Machine-learning estimates for materials that may not exist (not simulated directly)

crystal & symmetry & case & theory & formation enthalpy [eV] \\
\hline
SiRe & Cm, No. 8 & neutral Si vacancy (VSi), in the silicon-rich limit & ML-r2SCAN & 2.56 \\
hexagonal barium nickelate (BaNiO3) & P63/mmc, hexagonal & neutral O vacancy (VO), at the O-rich extreme & ML-r²SCAN+U & 1.53 \\
ruthenium zinc iodide (Ru$_2$Zn$_3$I$_8$) & P2$_1$/m, No. 11 & neutral Ru vacancy (VRu), in the ruthenium-rich limit & ML-r²SCAN+rVV10 & -0.17 \\
Bi8AsTe4S3 & R-3m & neutral As vacancy, As-rich & ML-r²SCAN+rVV10 & 0.55 \\